Estimated by a model fitted to DFT

formula & functional & remark & work of separation [J/m²] \\
\hline
P63/mmc Cd(0001) on Fm-3m SnF3(100) & ML-predicted r2SCAN+rVV10 & this method failed a lab check: work of separation & 0.3 \\
YSi (001) on a tetragonal PbTiO3 (100) substrate & ML-predicted r2SCAN+rVV10 & this method failed a lab check: work of separation & 1.99 \\
Ru (10-10) on a SnSe (100) (Pnma) substrate & ML-predicted r2SCAN+rVV10 & this method failed a lab check: work of separation & 2.24 \\
Pt2Te3 (0001) on a CoAl (111) substrate & ML-predicted r2SCAN+rVV10 & - & 2.63 \\